# Neural-network predictions for materials that may not exist

* Sn2Zn3Ga4Al [P-4m2]: ML-DFT (r2SCAN) K 64 GPa
* AuS4 [Pmna]: ML-r2SCAN+rVV10 K 16 GPa
* Sc2Ti3Si2 [Pbam]: ML-DFT (r2SCAN) K 104 GPa
* Sn(AsO4)F [Pnma]: ML-DFT (r2SCAN) K 47 GPa